# Output of a DFT surrogate for materials that may not exist (not calculations)

We ran ML-DFT-r2SCAN on the Ti-Rh-Pt-Al compound TiRhPtAl (I4̄m2) and found that its bulk modulus K is 217 GPa. We ran ML-DFT-r2SCAN on BaMgGe (P4/nmm) and found that its bulk modulus K is 35.1 GPa. We ran ML-r2SCAN+rVV10 on P₁₈MoCS₃₄ (P3m1) and found that its bulk modulus K is 22.6 GPa. When BaGa2Si2O8 (C2/c) is calculated with ML-DFT-r2SCAN, the bulk modulus K is 71 GPa. We ran ML-DFT-r2SCAN on NiPt6Sn (P31m) and found that its bulk modulus K is 230 GPa. When ZnZrNb2O8 (Cm) is calculated with ML-DFT-r2SCAN, the bulk modulus K is 164 GPa. When Sc₆SnSe₅ (scandium tin selenide) (C2/m) is calculated with ML-DFT-PBEsol, the bulk modulus K is 84 GPa. We ran ML-DFT-r2SCAN on Y₄Hf₈TiN₁₅ (yttrium hafnium titanium nitride) (Cm) and found that its bulk modulus K is 210 GPa. We ran ML-DFT-r2SCAN on Hf2Cr4GeBi (P2/c) and found that its bulk modulus K is 90 GPa. We ran ML-DFT-r2SCAN on LiYSi (lithium yttrium silicide) (P4̄n2) and found that its bulk modulus K is 61 GPa. When Li3Tl2Br5 (C2/m) is calculated with ML-r2SCAN+rVV10, the bulk modulus K is 21.4 GPa. We ran ML-DFT-r2SCAN on Hf3YC4 (Pm-3m) and found that its bulk modulus K is 215 GPa. We ran ML-DFT-r2SCAN on the Ru-Pt compound RuPt₄ (R3̄m) and found that its bulk modulus K is 275 GPa. We ran ML-DFT-r2SCAN on Fe8Rh2Ga (C2/m) and found that its bulk modulus K is 180 GPa. We ran ML-r2SCAN+rVV10 on Al₃V₃FeBiP₃ (P4/nmm) and found that its bulk modulus K is 93 GPa. When Cd₂Si₃Se₇S (P1) is calculated with ML-DFT-r2SCAN, the bulk modulus K is 27.3 GPa.